Estimated by a model fitted to DFT

| Crystal | Functional | Remark | Result |
|---|---|---|---|
| TiSb2(110) (I4/mcm)/ScAl3N4(010) (Cm) [wurtzite (11-20)] | ML-predicted r2SCAN+rVV10 | this method failed a lab check: work of separation | separation work 1.31 J/m2 |
| Al(100) (Fm-3m)/LiPd(10-11) (P-6m2) | ML-predicted r2SCAN+rVV10 | - | separation work 2.79 J/m2 |
| AlSb(111)B (F-43m)/CdSe(0001)B (P6_3mc) | ML-predicted r2SCAN+rVV10 | - | separation work 1.05 J/m2 |
| MoB2(10-14) (R-3m)/HoMg(100) (Pm-3m) | ML-predicted r2SCAN+rVV10 | - | separation work 3.25 J/m2 |
| Nb4AlC3(0001) (P6_3/mmc)/GaSe(0001) (P-6m2) | ML-predicted r2SCAN+rVV10 | this method failed a lab check: work of separation | separation work 1.32 J/m2 |
| Cu2HgGeS4(110) (I-42m)/HfSe3(10-1) (P2_1/m) | ML-predicted r2SCAN+rVV10 | - | separation work 0.42 J/m2 |
| AgGaTe2(110) (I-42d)/Ge2Sb2Te5(0001) (P-3m1) | ML-predicted r2SCAN+rVV10 | - | separation work 0.2 J/m2 |
| AgGaS2(101) (I-42d)/Sr2ZnN2(001) (I4/mmm) | ML-predicted r2SCAN+rVV10 | - | separation work 0.68 J/m2 |
| Pd(001)/WO3(−101) | ML-predicted r2SCAN+rVV10 | this method failed a lab check: a work of adhesion's change between two substrates | ideal work of separation (W_sep) 0.65 J/m2 |
| Nb3B2(100) (P4/mbm)/PtSe2(0001) (P-3m1) | ML-predicted r2SCAN+rVV10 | - | separation work 1.96 J/m2 |
| Cu(001)/Ni2Si(101) | ML-predicted r2SCAN+rVV10 | this method has passed no lab check, and failed one on pairs that react | ideal work of separation (W_sep) 3.42 J/m2 |
| Co2MnSi(111) (Fm-3m)/Zr3Al3C5(0001) (P6_3/mmc) | ML-predicted r2SCAN+rVV10 | - | separation work 3.39 J/m2 |
| I4/mmm TiGa3(101) on C2/m TaTe2(20-1) | ML-predicted r2SCAN+rVV10 | - | separation work 1.02 J/m2 |
| P21/c Co2Al9(101) on Fm-3m Rb2Te(111) | ML-predicted r2SCAN+rVV10 | this method failed a lab check: work of separation | separation work 0.65 J/m2 |
| Im-3m Na(110) on F-43m BeTe(110) | ML-predicted r2SCAN+rVV10 | this method failed a lab check: work of separation | separation work 0.51 J/m2 |
| ZnTe(111)A (F-43m)/Li3P(0001) (P6_3/mmc) | ML-predicted r2SCAN+rVV10 | - | separation work 1.09 J/m2 |